Estimated by a model fitted to DFT

Calculations on RuAl(110)/LaInO₃(001) with surrogate r2SCAN+rVV10 (remark: this method failed a lab check: work of separation) yield a work of separation of 2.22 J/m².
Calculations on In(110)/AlTaO₄(010) with surrogate r2SCAN+rVV10 (remark: this method failed a lab check: work of separation) yield a work of separation of 0.54 J/m².
Calculations on MnPd(001)/Ba₂PbO₄(001) with surrogate r2SCAN+rVV10 (remark: this method failed a lab check: work of separation) yield a work of separation of 1.97 J/m².
With surrogate r2SCAN+rVV10, we obtain for Ti₃Se₄(112̄0)/Ti₃AlN(110) a work of separation of 2.14 J/m².
Calculations on P-62m CaP(10-10) on Fm-3m ThO2(110) with surrogate r2SCAN+rVV10 yield a work of separation of 1.16 J/m².
With surrogate r2SCAN+rVV10, we obtain for Cu₂SiSe₃(010)/La₂Zr₂O₇(110) a work of separation of 0.95 J/m².
Calculations on Pnma HfSi(001) on Fm-3m Rb2PbCl6(110) with surrogate r2SCAN+rVV10 (remark: this method failed a lab check: work of separation) yield a work of separation of 1.59 J/m².
With surrogate r2SCAN+rVV10, we obtain for Ge(100)/NaTmS₂(101̄4) a work of separation of 1.06 J/m².